Machine-learning estimates, not calculations

Crystal, System, Method, Remark, Trap level Et − Ev (3+/+) [eV]
wurtzite GaN, Sn–Cl complex (SnGa–ClN), ML-HSE06, shallow levels aren't counted, 2.13